README: all listed values are machine-learned estimates of what the stated method would give and should not be cited as calculations or measurements. Some random noise has been added.

As for the interface between Cr(110) and A-type sesquioxide-type La2O3(0001) containing B at 3.7 atoms per nm² (remark: this method failed a lab check: a work of adhesion's change between two substrates), the work of separation with ML-r2SCAN+rVV10 comes out at about 1.8 J/m².
With ML-r2SCAN, the interfacial work of separation (both surfaces relaxed, impurity retained by the one that binds it more strongly) for the Cu3Au(111)/CrB-type VB(101) interface with B at an areal density of 8.9 nm^-2 (remark: not checked against measurements) is about 2.87 J/m2.
If ML-r2SCAN+rVV10 is used for the Cu(001)/pseudobrookite-type Ta3N5(110) interface with Al at 13.3 atoms per nm² (remark: this method failed its lab check), the resulting relaxed separation work (lower of the values for leaving the impurity on the film or on the substrate) is 1.7 J/m².
If ML-r2SCAN is used for Ag(111) on VN(001) (rock salt structure) with 3.6 atoms of Cl per square nanometre between them (remark: not checked against measurements), the resulting relaxed work of separation is 0.56 J/m².
Going by ML-r2SCAN, the relaxed work of separation (impurity left on the energetically preferred surface) for La(001) on B-ended aluminium diboride-type TiB2(0001) with 9.5 S atoms per square nanometre where the two meet (remark: not checked against measurements) should be 1.8 J/m².
In the ML-r2SCAN description of Ta(110) in contact with tetragonal zirconia-type ZrO2(001) across an interface containing 7.7e14 O atoms per square centimetre (remark: not checked against measurements), the interfacial work of separation is 1.11 J/m2.
The relaxed separation work (lower of the values for leaving the impurity on the film or on the substrate) obtained with ML-r2SCAN for VN(110) (rock salt structure) covered first with 12.7 Ti atoms per square nanometre and then with Cu(001) (remark: not checked against measurements) is 3.4 J/m2.
ML-r2SCAN+rVV10 predicts the relaxed work of separation (impurity left on the energetically preferred surface) for Sb(0001) on TaN-ended ε-Fe2N-type Ta2N(-12-11) with 5.9 atoms of O per square nanometre where the two meet (remark: this method has passed no lab check, and failed one on pairs that react) to be about 0.63 J/m2.
Density functional theory with ML-r2SCAN+rVV10 puts the work of separation (relaxed separated slabs minus the joined interface, per unit area, with the impurity on its preferred side) for Sr(111) on TiAl-ended Ti3AlC(001) (antiperovskite structure) with O at 1.78 monolayer coverage where the two meet (remark: this method has passed no lab check, and failed one on pairs that react) at 1.8 J/m2.
The short answer is that the ML-r2SCAN relaxed adhesion energy (work per area to split the interface, minimized over which surface keeps the impurity) for Cr(110) in contact with Si2N2O(010) (sinoite structure) across an interface containing Cr at 0.21 monolayer coverage (remark: not checked against measurements) is about 2.89 J/m².
Using ML-r2SCAN+rVV10, we find that the relaxed interfacial work of separation for Mo-ended rhombohedral MoB2-type MoB2(0001) coated with Bi(0001), with S at a coverage of 2.29 ML at the boundary (remark: this method has passed no lab check, and failed one on pairs that react) is 0.42 J/m2.
For the relaxed separation work of Cr(110) deposited over B at 0.80 monolayer coverage on CrB-type NbB(111) (remark: this method has passed no lab check, and failed one on pairs that react), ML-r2SCAN+rVV10 yields 4.4 J/m².
In ML-r2SCAN+rVV10, the film-substrate work of separation (including relaxation, with the impurity remaining on the surface where it is more stable) associated with the Ir(111)/PtCoO2(01-12) (delafossite structure) stack with 2/3 ML of Cl between the layers (remark: this method has passed no lab check, and failed one on pairs that react) is about 1.0 J/m2.
For the RuAl(110)/RuB2(210) (ruthenium diboride structure) interface after the addition of B at 0.61 monolayer coverage (remark: this method has passed no lab check, and failed one on pairs that react), the relaxed separation energy per unit area at the ML-r2SCAN+rVV10 level of theory is about 3.6 J/m².
This section concerns the Bi(0001)/GaN(10-10) (wurtzite structure) boundary decorated with S at a coverage of 2.14 ML (remark: this method failed its lab check), whose work of separation (relaxed, with the impurity staying on whichever surface gives the lower energy) in ML-r2SCAN+rVV10 is about 0.52 J/m2.
Here the relaxed work of adhesion for K(110) bonded to TiSi(001) (FeB structure) with F at a dose of 3.5e14 cm^-2 in between (remark: not checked against measurements) is given by ML-r2SCAN as 0.81 J/m2.
The ML-r2SCAN result for the impurity-modified work of separation of Sb(0001)/RuB2(110) (ruthenium diboride structure) with B at a dose of 5.3e14 cm^-2 between film and substrate (remark: not checked against measurements) is 0.6 J/m2.
